Provenance: each value below was estimated by a machine-learned model emulating the named method, and none was calculated or measured. Some random noise has been added.

In the case of the ScNiGa<sub>2</sub>/Si (001) heterointerface hosting an extra sulfur atom between lattice sites (remark: an idealized interface), the bulk-to-interface segregation energy from estimated r2SCAN is -2.3 eV.
Going by estimated r2SCAN+rVV10, the impurity-modified work of separation for the TiN (001)/Nb<sub>2</sub>O<sub>5</sub> (111) stack with a sheet density of 9.9e14 carbon atoms per cm² between the layers (remark: this method failed a lab check: a work of adhesion's change between two substrates) should be 0.52 J/m2.
The estimated HSE06 result for the binding energy (positive if they attract) (between neutral defects) of the zirconium-vacancy pair (Zr<sub>Sn</sub>–V<sub>Sn</sub>) in cassiterite (tin dioxide) is about -0.1 eV.
The value we adopt for the estimated HSE06 pair binding energy (positive means attraction) for neutral pair from neutral constituents of the Be–Mn complex (Be_Ge–Mn_Ge) in Ge (germanium) is 0.2 eV.
Next is one nickel atom in an interstitial position at the plane of contact between TiPt<sub>8</sub> and Ge (001) (remark: an idealized interface), where estimated r2SCAN puts the interface segregation energy (referenced to the dopant inside the semiconductor, negative if the best interface site attracts it) at about -1.7 eV.
Estimated segregation energy (energy change on moving the dopant from inside the semiconductor to its most stable interface site) for the Sn_Si substitutional defect at the interface of SiGe (001) with an overlayer of Ti<sub>0.8</sub>B<sub>0.2</sub>O<sub>1.63</sub>N<sub>0.18</sub> (remark: an idealized interface; a learned potential made the glass) (estimated r2SCAN): about -0.5 eV.
Estimated trapping energy (energy released when the neutral cluster binds one more neutral interstitial) for a complex of one vacancy and two C on adjoining lattice sites in diamond cubic Si (Fd-3m) with boron at an interstitial site attached (estimated HSE06): 4.9 eV.
The entry for Sc on Si's site next to interstitial Li in zinc-blende SiGe (F-43m, an ordered alloy) records the estimated HSE06 E_b (positive means attraction) for neutral pair from neutral constituents as about 1.2 eV.
For the segregation energy (negative when the best interface site is more stable than a site inside the semiconductor) for an interstitial zirconium atom at an interface site in the NiGe (MnP type)/SiGe (110) stack (remark: an idealized interface), the estimated r2SCAN value is -2.1 eV.
Estimated HSE06 puts the stepwise interstitial binding energy for the defect in diamond-cubic Ge (Fd-3m) made by adding one titanium atom in an interstitial position to a single N3V defect (remark: all defects neutral) at about 4.0 eV.
If you need the association energy (positive means attraction) for neutral pair from neutral constituents for the C-As pair (CN–AsN) in h-boron nitride, estimated HSE06 gives 0.58 eV.
We report the estimated HSE06 association energy for neutral defects (> 0 is attractive) for the complex formed by interstitial N and a Sb substitutional on Hf in ordered Hf₀.₅Zr₀.₅O₂ (#7, an ordered alloy) as 3.94 eV.
The estimated r2SCAN number for the interfacial work of separation of Al (111) on Al-terminated AlB<sub>2</sub> (0001) with 0.54 ML of hydrogen between them (remark: not checked against measurements) is 1.02 J/m2.
If you need the binding energy Eb (isolated defects minus complex) for neutral pair from neutral constituents for Na on Si's site next to Sb on Si's site in diamond cubic Si (Fd-3m), estimated HSE06 gives 2.19 eV.
We report the estimated r2SCAN film-substrate work of separation (including relaxation, with the impurity remaining on the surface where it is more stable) for an interface holding 6.4 oxygen atoms per square nanometre between In (101) and Sr-terminated SrMoO<sub>3</sub> (001) (remark: not checked against measurements) as 1.3 J/m2.
Estimated HSE06 E_bind (neutral defects, isolated defects minus complex) for a vacancy of Ge next to W on Ge's site in zinc-blende SiGe (F-43m, an ordered alloy): about 2.35 eV.
According to estimated r2SCAN, the segregation energy per dopant atom for the TaB<sub>2</sub>/Si (001) interface with an extra palladium atom between lattice sites (remark: an idealized interface) equals -1.8 eV.
